Calculated results with some random noise added

m-HfO2, Sn at a site normally held by Hf as a nearest neighbour of Cu at an interstitial site by approximate HSE06 → pair binding energy at total charge +2 0.06 eV